Tl2SnO3 [R-3] by ML-r2SCAN => formation energy per atom -1.27 eV per atom